## melt-quenched amorphous Si₀.₇₂Al₀.₁₅In₀.₁₃Ox
ML-r²SCAN+rVV10 results
remark: a learned potential made the glass
ΔE_form: -2.82 eV per atom

## melt-quenched amorphous silicon-carbon-nitrogen (82 at.% Si, 12 at.% C and 6 at.% N, 2.412 g/cc)
ML-r²SCAN+rVV10 results
remark: a learned potential made the glass
ΔE_form: 0.17 eV per atom

## amorphous Mg25Se47S28
ML-r²SCAN+rVV10 results
remark: a learned potential made the glass
ΔE_form: -0.56 eV per atom

## melt-quenched amorphous Ti-Te-O-N (cation ratio Ti:Te = 51:49, N/(N+O) = 0.35)
ML-r²SCAN+rVV10 results
remark: a learned potential made the glass
ΔE_form: -1.75 eV per atom

## melt-quenched amorphous Ga–Sb–Te–Se (7 at.% Ga, 59 at.% Sb, 18 at.% Te and 16 at.% Se)
ML-r²SCAN+rVV10 results
remark: a learned potential made the glass
ΔE_form: -0.04 eV per atom

## melt-quenched amorphous Co–Sr–B–P (17 at.% Co, 11 at.% Sr, 16 at.% B and 56 at.% P)
ML-DFT-r2SCAN results
remark: a learned potential made the glass
ΔE_form: -0.39 eV per atom

## melt-quenched amorphous SnInTaOx (Sn:In:Ta = 84:8:8)
ML-r²SCAN+rVV10 results
remark: a learned potential made the glass
ΔE_form: -1.85 eV per atom

## melt-quenched amorphous Si-Al-La-O-N (cation ratio Si:Al:La = 62:20:18, N/(N+O) = 0.5)
ML-r²SCAN+rVV10 results
remark: a learned potential made the glass
ΔE_form: -2.19 eV per atom